Output of a DFT surrogate for possibly hypothetical materials

orthorhombic Te<sub>2</sub>SO<sub>7</sub>(110)/rhombohedral CrCl<sub>3</sub>(0001) | ML-r2SCAN+rVV10 (remark: this method failed a lab check) | work of separation: 0.15 J/m²
tetragonal AuI(001)/orthorhombic CaSnO<sub>3</sub>(100) | ML-r2SCAN+rVV10 (remark: this method failed a lab check) | work of separation: 0.29 J/m²
Pnma SnSe(100) on Im-3m W(110) | ML-r2SCAN+rVV10 (remark: this method failed a lab check) | work of separation: 2.25 J/m²
cubic TiW(111) [bcc (111)]/cubic TiN(100) | ML-r2SCAN+rVV10 (remark: this method failed a lab check) | work of separation: 3.40 J/m²
cubic Cu(110)/orthorhombic BaTiO<sub>3</sub>(100) | ML-r2SCAN+rVV10 (remark: this method failed a lab check) | work of separation: 1.46 J/m²
tetragonal AlInP<sub>2</sub>(100) [zincblende (110)]/trigonal La<sub>2</sub>O<sub>3</sub>(0001) | ML-r2SCAN+rVV10 (remark: this method failed a lab check) | work of separation: 1.55 J/m²
Pm-3m LaPd3(100) on F-43m CdTe(110) | ML-r2SCAN+rVV10 (remark: this method failed a lab check) | work of separation: 1.69 J/m²
monoclinic Ta<sub>2</sub>Se<sub>3</sub>(10-1)/cubic ThTe(110) | ML-r2SCAN+rVV10 (remark: this method failed a lab check) | work of separation: 1.22 J/m²
SnSe(010) [Cmcm]/rhombohedral Bi<sub>2</sub>Te<sub>3</sub>(0001) | ML-r2SCAN+rVV10 (remark: this method failed a lab check) | work of separation: 0.36 J/m²
Fm-3m Co2FeAl(111) on Fm-3m Cu(111) | ML-r2SCAN+rVV10 (remark: this method failed a lab check) | work of separation: 3.55 J/m²
orthorhombic NiSb<sub>2</sub>(010)/cubic LaAlO<sub>3</sub>(110) | ML-r2SCAN+rVV10 (remark: this method failed a lab check) | work of separation: 0.61 J/m²
hexagonal Pt<sub>2</sub>Si<sub>3</sub>(0001)/tetragonal PbTiO<sub>3</sub>(100) | ML-r2SCAN+rVV10 (remark: this method failed a lab check) | work of separation: 1.81 J/m²